Estimated by a model fitted to DFT

1. α-Al2O3 (R-3c), Ge on Al's site next to interstitial vanadium (V, which isn't a vacancy): estimated DFT-HSE06 binding energy (positive if they attract) (Ge_Al(-2) + vanadium_i(-1) → Ge_Al–vanadium_i(-3)) 1.75 eV
2. silicon carbide (SiC) (F-43m, #216), Ca_i diffusion, 3C, charge state +2: estimated DFT-r2SCAN migration barrier 2.26 eV
3. monoclinic zirconia, Mn interstitial complexed with substitutional Sn on the Zr site: ML-estimated DFT-HSE06 binding energy (positive if they attract) (between neutral defects) 0.31 eV
4. cassiterite (tin dioxide), substitutional Si on the Sn site complexed with substitutional Sb on the Sn site: surrogate DFT-HSE06 (remark: shallow levels aren't counted) transition level above valence band (+2/+1) 0.16 eV
5. zinc oxide (ZnO), Zn self-interstitial complexed with substitutional C on the Zn site: surrogate DFT-HSE06 (remark: shallow levels aren't counted) transition level above valence band (+2/+1) 2.19 eV
6. cubic boron arsenide (F-43m, #216), substitutional Br on the As site complexed with an As-on-B antisite: ML-DFT-HSE06 (remark: shallow levels aren't counted) transition level above valence band (+2/+1) 0.77 eV
7. rhombohedral lanthanum aluminate (R-3c, #167), O self-interstitial complexed with substitutional Na on the Al site: surrogate DFT-HSE06 binding energy (positive if they attract) (Na_Al(+1) + O_i(+1) → Na_Al–O_i(+2)) 1.28 eV
8. o-hafnium oxide (Pca21, #29), Li interstitial complexed with substitutional Mg on the Hf site: surrogate DFT-HSE06 binding energy (positive if they attract) (Fermi level at mid-gap) 1.04 eV
9. disilicon dinitride oxide (Si2N2O) (Cmc21, #36), substitutional Sn on the Si site complexed with substitutional Hf on the Si site: ML-predicted DFT-HSE06 binding energy (positive if they attract) (Fermi level at mid-gap) 0.02 eV
10. alpha-SnO (P4/nmm), Cd on Sn's site next to Y on Sn's site: ML-estimated DFT-HSE06 binding energy (positive if they attract) (Fermi level at mid-gap) 0.3 eV
11. nickel monosilicide (NiSi) (Pnma, #62), Si-vacancy-assisted migration of Si-site Zn, orthorhombic: ML-DFT-r2SCAN migration barrier 1.72 eV
12. germanium (Ge), Zn at a substitutional site complexed with Sn at a substitutional site: surrogate DFT-HSE06 binding energy (positive if they attract) (between neutral defects) 0.1 eV
13. GaP (F-43m), N migration by the vacancy mechanism, zinc-blende, on P's site, paired with a vacancy of P, charge -3: ML-estimated DFT-HSE06 migration barrier 2.8 eV
14. aluminum nitride (AlN), Cl interstitial complexed with substitutional Ti on the Al site: ML-estimated DFT-HSE06 binding energy (positive if they attract) (Ti_Al(+1) + Cl_i(0) → Ti_Al–Cl_i(+1)) 0.73 eV
15. cubic indium oxide, substitutional Si on the In site complexed with substitutional Ag on the In site: surrogate DFT-HSE06 binding energy (positive if they attract) (Ag_In(0) + Si_In(+1) → Ag_In–Si_In(+1)) 0.75 eV
16. cuprite (cuprous oxide), vanadium interstitial complexed with substitutional P on the O site: estimated DFT-HSE06 (remark: shallow levels aren't counted) transition level above valence band (+1/0) 1.61 eV